TiN(001) on MgGa2O4(001) (spinel structure) by ML-r²SCAN+rVV10 (remark: this method failed a lab check) → work of separation 1.25 J m-2
Co(0001) on top of MoO2(100) (tugarinovite structure) by ML-r²SCAN+rVV10 (remark: this method failed a lab check) → work of separation 1.93 J m-2
CuAu(101) on top of SiO2(101) (α-cristobalite structure) by ML-r²SCAN+rVV10 (remark: this method failed a lab check) → work of separation 0.32 J m-2
Ni(001) on top of B-terminated ZrB2(0001) (aluminium diboride structure) by ML-r²SCAN+rVV10 (remark: this method failed a lab check) → work of separation 5.64 J m-2
CuPd(110) on NiSi2(111) (fluorite structure) by ML-r²SCAN+rVV10 (remark: this method failed a lab check) → work of separation 3.34 J m-2
Cd(0001) on Pt2Si(100) (ThH2 structure) by ML-r²SCAN+rVV10 (remark: this method failed a lab check) → work of separation 1.94 J m-2
Cu(001) on top of B-terminated MoB2(0001) (rhombohedral MoB2 structure) by ML-r²SCAN+rVV10 (remark: this method failed a lab check) → work of separation 3.48 J m-2
K(110) on top of YAlO3(001) (orthorhombic perovskite structure) by ML-r²SCAN+rVV10 (remark: this method failed a lab check) → work of separation 0.56 J m-2
Ba(110) on top of ZnO(11−20) (wurtzite structure) by ML-r²SCAN+rVV10 (remark: this method failed a lab check) → work of separation 1.62 J m-2
Sb(0001) on top of TiSi-terminated Ti5Si3(0001) (Mn5Si3 structure) by ML-r²SCAN+rVV10 (remark: this method failed a lab check) → work of separation 1.43 J m-2
Sn(100) on top of PtSi(011) (MnP structure) by ML-r²SCAN+rVV10 (remark: this method failed a lab check) → work of separation 1.50 J m-2
Pb(111) on BaSO4(001) (baryte structure) by ML-r²SCAN+rVV10 (remark: this method failed a lab check) → work of separation 0.28 J m-2
Fe(110) on ZnO(10−10) (wurtzite structure) by ML-r²SCAN+rVV10 (remark: this method failed a lab check) → work of separation 2.16 J m-2
Ir(111) on top of LiCl(110) (rock salt structure) by ML-r²SCAN+rVV10 (remark: this method failed a lab check) → work of separation 0.63 J m-2
Ni(001) on MgO(110) (rock salt structure) by ML-r²SCAN+rVV10 (remark: this method failed a lab check) → work of separation 2.26 J m-2
Re(0001) on top of Al-terminated V2AlC(0001) (211 MAX structure) by ML-r²SCAN+rVV10 (remark: this method failed a lab check) → work of separation 4.51 J m-2